Rough figures, taken from calculations and perturbed at random

{"formula": "monoclinic HfO2", "sg": "#14", "case": "point defect Ba_Hf", "xc": "approximate HSE06 hybrid DFT", "remark": "the host may rearrange around Ba_Hf(+1); a lower state of Ba_Hf(+1) may be missing; the host may rearrange around Ba_Hf(0)", "(+/0) donor level below the conduction band [eV]": 4.91}